A fitted model's guesses for possibly hypothetical materials (not calculations):

When monolayer MoSSe (S side down) on ZrSiSe is calculated with ML-r2SCAN+rVV10, the energy per unit area to separate the interface into unrelaxed slabs is 0.30 J/m².
We ran ML-DFT-r2SCAN on Ba8RhPd5 [No. 82] and found that its predicted energy gap is 0.00 eV.
When C10H8Dy2N4O14S [No. 15] is calculated with ML-r2SCAN+rVV10, the effective mass (holes) is 8.5 m_0.
When RbBr(100) (Fm-3m) on Zr3GeO8(001) (I-42m) is calculated with ML-r2SCAN+rVV10 with HSE06 band edges, the barrier height for holes going from RbBr to Zr3GeO8 is 1.10 eV.